Estimates, from a fitted model

For each compound: ML-estimated forbidden gap [eV]; ML-estimated volume per atom [Å³]; ML-estimated compression modulus [GPa]
Li2Ga2SiS6: 4.07 20 38
Rb3BiSe3: 1.78 37 14
NbZn2FeO6 (I4/m): 2.19 10.9 180
CsYMgO3: 5.45 16.7 78
HgCo1.2Cr0.8O4 (Fd-3m): 1.68 12.5 110
PBi7O13: 3.19 15.4 65
Cs8Al2Sn2S11: 3.01 34 18
BiSCl0.07I0.93 (Pnma): 1.58 30 24
Ga1.85Al0.15PbO4: 3.73 14.6 68
FeN2C1.94Si0.06S2: 3.23 17.3 24
Pb0.15Sn1.85Te3 (Pnma): 0.25 32 31
Cu3PTe4: 0.74 25 57
Cs3Sb0.63Bi1.37Cl9 (P321): 2.86 34 14
Mo0.54W0.46S2: 2.00 17.8 54
KNd(Te2O5)2: 3.58 17.0 40
LiV4Ag11O16: 2.09 13.9 71